Surrogate-model predictions

crystal; symmetry; case; functional; remark; result
cubic gallium arsenide; -; selenium-vacancy pair (Se_As–V_Ga); estimated DFT-HSE06; shallow levels aren't counted; transition level above valence band (-1/-2) 0.45 eV
β-silicon nitride; -; carbon-carbon pair (C_N–C_N); ML-predicted DFT-HSE06; shallow levels aren't counted; transition level below conduction band (-1/-2) 2.76 eV
rhombohedral perovskite lanthanum aluminate; -; nickel-oxygen pair (Ni_i–O_i); estimated DFT-HSE06; shallow levels aren't counted; transition level below conduction band (-1/-2) 1.45 eV
beta-gallium oxide; -; vacancy-copper pair (V_O–Cu_i); ML-estimated DFT-HSE06; -; binding energy (positive if they attract) (between neutral defects) 0.96 eV
monoclinic ZrO2; P21/c; Sn on Zr's site next to W on Zr's site; estimated DFT-HSE06; -; binding energy (positive if they attract) (Sn_Zr(0) + W_Zr(0) → Sn_Zr–W_Zr(0)) 0.09 eV
monoclinic hafnium oxide; -; boron-nitrogen pair (B_Hf–N_i); ML-estimated DFT-HSE06; -; binding energy (positive if they attract) (B_Hf(+1) + N_i(+3) → B_Hf–N_i(+4)) 3.05 eV
diamond cubic silicon; -; bromine-nickel pair (Br_Si–Ni_i); ML-DFT-HSE06; shallow levels aren't counted; transition level above valence band (+3/+2) 0.18 eV
hexagonal boron nitride; -; silicon-titanium pair (Si_N–Ti_B); ML-predicted DFT-HSE06; -; binding energy (positive if they attract) (Si_N(-1) + Ti_B(0) → Si_N–Ti_B(-1)) 0.92 eV
beta-silicon carbide; -; chlorine-nitrogen pair (Cl_Si–N_C); ML-DFT-HSE06; shallow levels aren't counted; transition level above valence band (+2/+1) 1.21 eV
wurtzite beryllium oxide; #186; hafnium-yttrium pair (Hf_Be–Y_Be); ML-DFT-HSE06; shallow levels aren't counted; transition level above valence band (+3/+2) 5.69 eV
low quartz (silica); -; gallium-tin pair (Ga_Si–Sn_Si); ML-DFT-HSE06; shallow levels aren't counted; transition level above valence band (-1/-2) 7.29 eV
alpha-alumina; -; nitrogen-tin pair (N_O–Sn_Al); ML-estimated DFT-HSE06; -; binding energy (positive if they attract) (N_O(-1) + Sn_Al(-1) → N_O–Sn_Al(-2)) -0.38 eV
IGZO (InGaZnO4); #10; cadmium-hafnium pair (Cd_In–Hf_In), ordered alloy structure; ML-estimated DFT-HSE06; -; binding energy (positive if they attract) (Cd_In(0) + Hf_In(+1) → Cd_In–Hf_In(+1)) 0.18 eV
zirconium silicate (ZrSiO4); #141; vanadium hopping between interstitial positions, zircon-type, charge state +2; ML-estimated DFT-r2SCAN; -; migration barrier 0.55 eV
2H-tungsten disulfide; #194; hydrogen-nitrogen pair (H_i–N_i); ML-estimated DFT-HSE06; -; binding energy (positive if they attract) (between neutral defects) 2.69 eV
diamond (carbon); -; fluorine-lithium pair (F_i–Li_i); surrogate DFT-HSE06; -; binding energy (positive if they attract) (Fermi level at the valence band's top) 2.02 eV